We used a machine-learned model to estimate what the named method would give for every value below; these are not calculations or measurements. Some random noise has been added.

Method: ML-HSE06; property: full dissociation energy (cost of separating the cluster into a vacancy and individual dopants, all neutral); structure: a single MgBiV defect in germanium; value: 3.4 eV.
Estimated binding energy (positive if they attract) (between neutral defects) for a defect pair of Zn at an interstitial site and Re at a substitutional site (Zn_i–Re_Si) in elemental silicon (ML-HSE06): 3.2 eV.
Turning to the IrO2 (rutile type)/Si(110) interface with the fluorine interstitial (remark: an idealized interface), the ML-r2SCAN minimum segregation energy (interface minus semiconductor interior, at the most favourable site) amounts to -2.0 eV.
According to ML-r2SCAN, the work of separation (relaxed separated slabs minus the joined interface, per unit area, with the impurity on its preferred side) for a film of Nb(110) on TiAl-terminated antiperovskite-type Ti3AlN(111) with 9.7 boron atoms per square nanometre at the interface (remark: not checked against measurements) equals 4.8 J/m2.
